Properties predicted by machine learning for real and hypothetical materials (not simulated directly):

We ran ML-r2SCAN+rVV10 on Fm-3m KF(100) on R-3m NaLuS2(0001) (remark: this method failed a lab check) and found that its work of separation is 0.51 J/m2.
When trigonal MgCl2(0001) grown on defect chalcopyrite ZnIn2Se4(001), fit 2 is calculated with ML-r2SCAN+rVV10 (remark: this method failed a lab check), the work of separation is 0.20 J/m2.
When cubic Laves phase ZrW2(111) grown on cubic Ge(111), fit 2 is calculated with ML-r2SCAN+rVV10 (remark: this method failed a lab check), the work of separation is 3.93 J/m2.
We ran ML-r2SCAN+rVV10 on P6/mmm LaGa2(10-11) on Cmc21 Ca3Ti2O7(100) (remark: this method failed a lab check) and found that its work of separation is 1.09 J/m2.
We ran ML-r2SCAN+rVV10 on perovskite GdGaO3(100) grown on cubic CdS(110) (remark: this method failed a lab check) and found that its work of separation is 0.88 J/m2.
When cubic FeNi3(100) grown on tetragonal SnO2(110) is calculated with ML-r2SCAN+rVV10 (remark: this method failed a lab check), the work of separation is 2.18 J/m2.
When tetragonal Nb5Si3(110) grown on cubic Laves phase HfMo2(100) is calculated with ML-r2SCAN+rVV10 (remark: this method failed a lab check), the work of separation is 5.00 J/m2.
We ran ML-r2SCAN+rVV10 on tetragonal HfSiS(001) grown on cubic ZnAl2O4(110) (remark: this method failed a lab check) and found that its work of separation is 0.78 J/m2.
We ran ML-r2SCAN+rVV10 on hexagonal AgCoO2(10-14) grown on monoclinic XeF4(10-2) (remark: this method failed a lab check) and found that its work of separation is 1.58 J/m2.
When orthorhombic BaSiO3(001) grown on rhombohedral MgPSe3(0001) is calculated with ML-r2SCAN+rVV10 (remark: this method failed a lab check), the work of separation is 0.28 J/m2.
We ran ML-r2SCAN+rVV10 on tetragonal InGaSb2(100) [zincblende (110)] grown on rhombohedral AlF3(11-20) (remark: this method failed a lab check) and found that its work of separation is 0.41 J/m2.
We ran ML-r2SCAN+rVV10 on fcc Cu(100) grown on monoclinic Zn3Mo2O9(001) (remark: this method failed a lab check) and found that its work of separation is 1.04 J/m2.
When cubic NbO(100) grown on rhombohedral SbI3(0001) is calculated with ML-r2SCAN+rVV10 (remark: this method failed a lab check), the work of separation is 1.58 J/m2.
When F-43m CdTe(100) on I-42d CuGaSe2(101), fit 2 is calculated with ML-r2SCAN+rVV10 (remark: this method failed a lab check), the work of separation is 0.50 J/m2.
When cubic BP(100) grown on hexagonal NbN(10-10) is calculated with ML-r2SCAN+rVV10 (remark: this method failed a lab check), the work of separation is 2.50 J/m2.
When Pm-3m ScF3(100) on P42/nmc HfO2(100), fit 2 is calculated with ML-r2SCAN+rVV10 (remark: this method failed a lab check), the work of separation is 1.41 J/m2.
When cubic LaNi2(111) grown on pyrite-type RuTe2(111) is calculated with ML-r2SCAN+rVV10 (remark: this method failed a lab check), the work of separation is 2.60 J/m2.
When Fm-3m PbTe(100) on F-43m ZnS(110), fit 2 is calculated with ML-r2SCAN+rVV10 (remark: this method failed a lab check), the work of separation is 0.30 J/m2.
We ran ML-r2SCAN+rVV10 on tetragonal FePt(101) grown on cubic BaO(100) (remark: this method failed a lab check) and found that its work of separation is 1.14 J/m2.
We ran ML-r2SCAN+rVV10 on orthorhombic PbO(100) grown on hexagonal Sm(0001) (remark: this method failed a lab check) and found that its work of separation is 1.06 J/m2.
When hexagonal ZnO(11-20) grown on cubic Si(110), fit 2 is calculated with ML-r2SCAN+rVV10 (remark: this method failed a lab check), the work of separation is 2.11 J/m2.
When tetragonal AlInAs2(100) [zincblende (110)] grown on cubic SrTiO3(100) is calculated with ML-r2SCAN+rVV10 (remark: this method failed a lab check), the work of separation is 1.01 J/m2.
When cubic ZrIr3(111) grown on monoclinic Cu2GeSe3(010) is calculated with ML-r2SCAN+rVV10 (remark: this method failed a lab check), the work of separation is 2.68 J/m2.
When P4/mbm RbAlF4(100) on I41/a BaMoO4(001) is calculated with ML-r2SCAN+rVV10 (remark: this method failed a lab check), the work of separation is 0.66 J/m2.